# Neural-network predictions for possibly hypothetical materials

[ML-r²SCAN] Ag2ScGaS4 (space group I-4) (remark: without LO-TO splitting): highest phonon wavenumber at q = 0 (without LO–TO splitting) = 369 cm⁻¹
[ML-r2SCAN+rVV10] Fm-3m Al(100) on P21/c LaVO4(001) (remark: this method failed a lab check): work of separation per unit area = 0.90 J m-2